Estimated by a model fitted to DFT

{"formula": "TiSi2(001) [Fddd]/tetragonal CuAl2(110) junction", "xc": "estimated r2SCAN+rVV10", "ideal work of separation (W_sep) [J/m^2]": 3.05}
{"formula": "hexagonal NbSi2(10-10)/γ-Ni(100) junction", "xc": "estimated r2SCAN+rVV10", "ideal work of separation (W_sep) [J/m^2]": 4.5}